Surrogate-model predictions

baddeleyite-type HfO2, Na interstitial directly beside an interstitial Li atom | ML-HSE06 (remark: shallow levels aren't counted) | thermodynamic charge transition level (+2/0) from the valence band: 5.06 eV
wurtzite GaN, Ca_Ga-La_Ga pair | estimated HSE06 | complex binding energy for total charge 0: 0.22 eV